ML estimates for real and hypothetical materials (not simulated directly)

ML-r²SCAN gives Rb2MnCl4 [Cmmm] an optical dielectric constant calculated with r2SCAN of 2.54. ML-r2SCAN+rVV10 predicts that amorphous silicon lithium oxide (Si₀.₇₄Li₀.₂₆O₁.₆₁) (remark: a learned potential made the glass) has a Young modulus of 66 GPa. ML-r²SCAN predicts that MnPd₅Zn₂ [I4/mmm] has a plasma energy ħω_p of 4.28 eV. ML-r2SCAN+rVV10 with HSE06 band edges gives bismuth ferrite (112̄0) [R3c] contacted by LaCd(110) [Pm3̄m] (remark: this method failed a lab check) a Schottky barrier Φ_n of 0.83 eV. ML-r2SCAN+rVV10 predicts that amorphous silicon bismuth calcium oxide (Si₀.₄₂Bi₀.₃₉Ca₀.₁₉O₁.₆₁₅) (remark: a learned potential made the glass) has a mass per unit volume of 5.36 g/cm3. ML-r2SCAN+rVV10 gives bilayer CuCl(OH) (remark: this method failed a lab check) a reversible work of separation per unit interface area of 0.449 J m⁻². ML-r2SCAN+rVV10 with HSE06 band edges predicts that substitutional aluminum on the tellurium site in BaPdTe [I4₁md] (remark: further charges may be stable) has an acceptor ionization energy (0/−) of 0.43 eV. ML-PBE0 predicts that In₂MoO₆ [P4₂/mnm] (remark: without LO-TO splitting) has a highest phonon wavenumber at q = 0 (without LO–TO splitting) of 836 cm^-1. an ML model of a learned potential predicts that amorphous Ga43Si38Y19 oxide has a density (d) of 3.61 g/cm3. ML-r2SCAN+rVV10 gives amorphous Hf₂₉Sc₈.₅Zr₁.₂O₃₈N₂₃.₃ (remark: a learned potential made the glass) a mass per unit volume of 8.64 g/cm3. ML-r²SCAN gives Ba₂Pd₆GaSb [R3̄m] a formation energy per atom of -0.67 eV per atom. ML-r2SCAN, quasi-harmonic to first order predicts that CrIr₂Zn [I4/mmm] has a r²SCAN orientation-averaged coefficient of linear thermal expansion at 300 K of 8.6 ppm/K.